Surrogate-model predictions

{"formula": "4H-SiC", "sg": "P6₃mc", "case": "In interstitial migration, q = +1", "xc": "estimated r2SCAN meta-GGA", "migration barrier [eV]": 2.38}
{"formula": "monoclinic HfO₂", "sg": "P2₁/c", "case": "Ca_{Hf}–Feᵢ", "xc": "ML-estimated HSE06 hybrid DFT", "remark": "shallow levels aren't counted", "E(3+/2+) - E_VBM [eV]": 0.09}
{"formula": "monoclinic ZrO₂", "case": "W_{Zr}–Fᵢ", "xc": "ML-predicted HSE06 hybrid DFT", "remark": "shallow levels aren't counted", "E(1-/2-) - E_VBM [eV]": 4.93}
{"formula": "θ-Al₂O₃", "case": "Nb_{Al}–Re_{Al}", "xc": "ML-predicted HSE06 hybrid DFT", "remark": "shallow levels aren't counted", "E(3+/2+) - E_VBM [eV]": 2.49}
{"formula": "bixbyite In₂O₃", "sg": "Ia3̄", "case": "V_{In}–Naᵢ", "xc": "ML-estimated HSE06 hybrid DFT", "remark": "shallow levels aren't counted", "E(1+/2-) - E_VBM [eV]": 1.54}